{"formula": "orthorhombic SnPdSc", "sg": "Pnma, orthorhombic", "xc": "ML-r2SCAN", "interband part of Im ε(ω) at a photon energy of 2 eV": 15}